formula  functional  remark  threshold shift [V]
SiO2/HfO2 (amorphous, oxide dipole layer with Ce/Te = 50/50)  ML-r2SCAN  a learned potential made the glass; this method failed a lab check; the HfO2 is largely crystalline  -0.630